ML-r2SCAN gives the (11-1) surface of ErFe2Bi6O15 (P2/c) a surface energy γ of 0.5 J/m^2.
ML-r2SCAN gives the (110) surface of Co4Be3Si (Im-3m) a surface energy γ of 2.8 J/m^2.